Machine-learning estimates, not calculations

Zr(101̄0)/ScPO₄(110) by ML-predicted r²SCAN+rVV10 (remark: this method failed a lab check: work of separation) -> work of interfacial separation 1.42 J/m2
Ar(111)/CdCl₂(0001) by ML-predicted r²SCAN+rVV10 -> work of interfacial separation 0.14 J/m2
Sr₃BiN(110)/RbLuSe₂(101̄4) by ML-predicted r²SCAN+rVV10 -> work of interfacial separation 0.47 J/m2
Al(111)/BaAgSb(101̄0) by ML-predicted r²SCAN+rVV10 (remark: this method failed a lab check: work of separation) -> work of interfacial separation 1 J/m2
Sm₂O₂Se(011̄1)/SrCaSi(001) by ML-predicted r²SCAN+rVV10 -> work of interfacial separation 1 J/m2
Pbcn FeAl3Si2(001) on Pm-3m LiTl(111) by ML-predicted r²SCAN+rVV10 -> work of interfacial separation 1.79 J/m2
Pm-3m PrCd(100) on Pm-3m FeRh(110) by ML-predicted r²SCAN+rVV10 -> work of interfacial separation 2.8 J/m2
TbAs(100)/Nb₂B₃(010) by ML-predicted r²SCAN+rVV10 -> work of interfacial separation 2.35 J/m2